Estimates, from a fitted model

Columns: ML-estimated bandgap [eV]; ML-estimated static dielectric constant
KAg2I3 is 3.18, 7.3
ReOSe is 1.02, 18.4
Sm2SbO3 is 1.05, 19.8
PbNb2V2O11 (space group Cm, No. 8) is 2.01, 40.3
MgTeO4 is 3.92, 10.1
RbI3 is 1.69, 6.6
Rb0.9K0.1FeSiO4 is 3.06, 7.7
CrFe2O6 is 1.38, 13.1
Nb1.2Ta1.8Br8 is 0.74, 7.3
BiKOSe (space group P4/nmm, No. 129) is 1.26, 43.4
Gd4AlBS9 is 2.72, 16.1
P3Sn0.6Bi2.4Se8 is 1.18, 34.9
Cs2DyAg3Te4 is 1.55, 11.1
KDySe2 is 3.09, 10.9
Na0.75FeSe0.04O1.96 is 2.04, 14.7
Y4GaSbO9 (space group Aea2, No. 41) is 4.04, 15.4
Gd2CoIrO6 is 0.75, 16.1
Ca1.74Mg0.987Fe0.01Mn0.002C1.261O6 is 5.30, 9.8
HgP4Cl2O6 is 4.59, 6.6
K4Hf3S14 is 2.61, 9.9
K0.12Na2.88Ca2TaO6 is 4.96, 12.9
Si0.11TePb0.89 is 0.38, 321
Ba2As0.74Sb1.26S5 is 1.84, 18.4
Al3Se4Cl is 3.29, 8.2
K2BaNb2Se11 is 1.54, 12.2
CdH4C4S3.95Se0.05N6 is 3.30, 6.1
ZnS0.9Te0.1 is 3.17, 8.7
RbFeSbSe3 is 0.97, 14.4
Ca6BiB3S12 is 2.53, 13.3
Er2Cs6Zn9Si2O19 is 4.03, 10.1
CaBrO is 4.55, 6.9
ZnSiSb2 is 1.18, 14.1